Neural-network predictions for real and hypothetical materials (not first-principles results).

Task: estimate the ML-r2SCAN, without spin-orbit coupling, averaged at 300 K, over all directions result for GdAgO2 (Pm).
Answer: mean hole effective mass mh* 1.75 m₀

Q: What does ML-DFT (r2SCAN) give for LaV2O6(IO3) (Pnnm)?
A: The hole effective mass is 6.0 m₀.

Q: What does ML-DFT (r2SCAN) give for lithium oxybromide (Li3OBr) (P6_3/mmc)?
A: The hole effective mass is 2.44 m₀.

Task: estimate the ML-r2SCAN+rVV10 result for Tm3Cu9AuI9BrCl9 (C2/m).
Answer: hole effective mass 2.95 m₀

Task: estimate the ML-DFT (r2SCAN) result for Si2TeSe (P1).
Answer: hole effective mass 0.56 m₀

Task: estimate the ML-r2SCAN+rVV10 result for Au4SeBr4O (P-1).
Answer: hole effective mass 1.07 m₀

Q: What does ML-r2SCAN+rVV10 give for Mg2PdGeO6 (R3)?
A: The hole effective mass is 3.4 m₀.

Q: What does ML-DFT (r2SCAN) give for LiYRuH6 (F-43m)?
A: The hole effective mass is 14.0 m₀.

Q: What does ML-DFT (r2SCAN) give for H2UO4 (Pnma)?
A: The hole effective mass is 3.15 m₀.

Task: estimate the ML-r2SCAN+U result for FeVSi2O6 (Pbca).
Answer: hole effective mass 26.0 m₀

Q: What does ML-DFT (r2SCAN) give for NaZr3BN6 (P1)?
A: The hole effective mass is 2.13 m₀.

Q: What does ML-r2SCAN+rVV10 give for Rb6MnSe4 (P6_3mc)?
A: The hole effective mass is 9.7 m₀.

Q: What does ML-r2SCAN+rVV10 give for C16H13BrO2S (P1)?
A: The hole effective mass is 8.8 m₀.

Q: What does ML-DFT (r2SCAN) give for zinc metatitanate (ZnTiO3) (Cmc2_1)?
A: The hole effective mass is 1.96 m₀.

Q: What does ML-DFT (r2SCAN) give for SrScPCO7 (P1)?
A: The hole effective mass is 9.2 m₀.

Q: What does ML-r2SCAN+U+rVV10 give for Cs2MnBr4Cl2 (I4/mmm)?
A: The hole effective mass is 1.35 m₀.

Task: estimate the ML-r2SCAN+rVV10 result for C2H3RbS3 (P2_1/c).
Answer: hole effective mass 6.1 m₀

Task: estimate the ML-r2SCAN+rVV10 result for Zn5Ga6Hg4Se16S2 (P3).
Answer: hole effective mass 1.02 m₀

Task: estimate the ML-r2SCAN+U result for MgTi4NiO10 (Pnnm).
Answer: hole effective mass 7.4 m₀

Q: What does ML-r2SCAN+rVV10 give for BaYAgS3 (P6222)?
A: The hole effective mass is 0.99 m₀.

Q: What does ML-r2SCAN+rVV10 give for C8H8Cd2N16 (P21/c)?
A: The hole effective mass is 5.8 m₀.

Q: What does ML-r2SCAN+rVV10 give for C14H14As4 (P-1)?
A: The hole effective mass is 3.2 m₀.

Task: estimate the ML-DFT (r2SCAN) result for Li4GaFe3O8 (R-3m).
Answer: hole effective mass 2.09 m₀

Q: What does ML-r2SCAN+U give for CaLaCoNbO6 (Pc)?
A: The hole effective mass is 8.4 m₀.